# Surrogate-model predictions (not simulated directly)

According to ML-r²SCAN, one ruthenium and one tantalum atom with their lattice sites swapped in Ta2RuPd6 [No. 12] (charge: 0) has an energy to exchange two nearby atoms of 0.4 eV. According to ML-r²SCAN+rVV10, NH4CdCl3 [No. 65] has a hole mass of 1.8 m_e. According to ML-r²SCAN with hybrid band edges, amorphous Al0.5Be0.5O1.07N0.12 on monolayer MoS2 (remark: a learned potential made the glass; this method failed a lab check) has an electron barrier of 2.9 eV. At the ML-r²SCAN with HSE06 band edges level, Ag on Zn's site in Zn2P2O7 [C2/m] (in the growth that favours it most) (remark: further charges may be stable) shows a formation energy with Fermi level in mid gap of 0.4 eV. At the ML-r²SCAN+rVV10 level, the LiPb2AlS4(1 0 0) surface [No. 31] shows a surface energy of 0.4 J/m². According to ML-r²SCAN with HSE06's shift, amorphous GaSe (atomic ratio Ga:Se = 11:89) (remark: a learned potential made the glass; this method failed a lab check) has an estimated Tauc gap of 1.3 eV. At the ML-r²SCAN level, an isolated Sc solute atom in manganese [No. 217] shows a heat of solution from its element of -0.3 eV. At the ML-r²SCAN level, Ga3O7F2 [No. 40] shows a bulk modulus of 119 GPa. At the ML-r²SCAN with HSE06 band edges level, Fe at the Sn position in SnTe3O8 [No. 206] (in the growth that favours it most) (remark: further charges may be stable) shows a formation energy with Fermi level in mid gap of 0.3 eV. At the ML-r²SCAN with HSE06's shift level, amorphous La–Al–O–N (34.7 at.% La, 11.6 at.% Al, 22.6 at.% O and 31.2 at.% N) (remark: a learned potential made the glass; this method failed a lab check) shows an estimated Tauc gap of 2.8 eV. At the ML model of a learned potential level, amorphous Se69La19Sc12 oxynitride with 20% N shows a density of 4.4 g/cm³. At the ML-r²SCAN level, Ba9NaSmTe5O6 [No. 156] shows an electronic permittivity by r2SCAN of 4.9. At the ML-r²SCAN level, 4H-SiC(000-1) with an YPt2 overlayer shows an interface energy of 1.1 J/m². According to ML-r²SCAN, Ti3Pt on ZrO2, interfacial oxygen 7 nm⁻² (remark: a learned potential made the glass) has a unrelaxed work of separation of 3.9 J/m². According to ML-r²SCAN, Ba3Ta6Si2Ge2O26 [No. 2] has a static dielectric constant of 23. According to ML-r²SCAN+rVV10, amorphous Hf–Lu–Si–O (28 at.% Hf, 4.8 at.% Lu, 1.4 at.% Si and 65.9 at.% O) (remark: a learned potential made the glass) has a Young's modulus of 143 GPa. According to ML-r²SCAN with HSE06 band edges, CrP2 on β-Ga2O3(-201) (remark: this method failed a lab check) has an electron barrier of 0.5 eV. At the ML-r²SCAN+rVV10 level, Bi2PN [No. 4] shows a plasma frequency of 1.7 eV. At the ML-r²SCAN+rVV10 level, a stack of two HfOSe monolayers (remark: this method failed a lab check) shows a work of separation of 0.35 J/m². At the ML-r²SCAN level, Sc3Co8Ni [R3m] shows a plasma frequency of 3.1 eV. At the ML-HSE06 level, Li2HfTeO6 [No. 146] shows an electronic permittivity of 3.7. According to ML-r²SCAN with HSE06 band edges, a vacancy on the O sublattice in cesium metaborate [No. 108] (in the growth that favours it most) (remark: further charges may be stable) has a formation energy with Fermi level in mid gap of 1.2 eV. According to ML-r²SCAN, Sc8BiSb3 [No. 166] has an estimated band gap of 0.0 eV. According to ML-HSE06, amorphous SnAsTeSe (atomic ratio Sn:As:Te:Se = 7:53:22:18) (remark: a learned potential made the glass) has an estimated gap without tail states of 1.5 eV. According to ML-r²SCAN, AgHf2TeO8 [No. 65] (remark: without LO-TO splitting) has a highest zone-center phonon of 782 cm⁻¹. At the ML-HSE06 level, the PbSc2(AsO4)2(OH)2(2 0 1) surface [No. 12] (from the bulk band edges) shows an ionization energy of 8.0 eV. According to ML-PBE0, Ti3Cr6S8O16 [No. 73] has a static dielectric constant of 14. At the ML-r²SCAN+rVV10 level, single-layer h-BN in contact with TiS2 shows a unrelaxed work of separation of 0.3 J/m². At the ML-r²SCAN and r²SCAN+rVV10 level, Ge2SeS3 [P-1] shows a static dielectric constant of 7. At the ML-r²SCAN+rVV10 with HSE06 band edges level, Pnma Zr3N4(100) on Fd-3m C(100) shows a valence offset (film less substrate) of -0.5 eV. According to ML-r²SCAN, Lu2Ni2Hg [No. 63] has a shear modulus of 36 GPa. According to ML-r²SCAN+U, Ag3CrH2F6 [No. 2] has an estimated band gap of 1.8 eV.